Machine-learning estimates, not calculations

| Formula | Symmetry | Case | Functional | Migration barrier [eV] |
|---|---|---|---|---|
| LiTaO3 | R3c | migration of interstitial silicon, rhombohedral, charge 0 | ML-predicted HSE06 | 1.07 |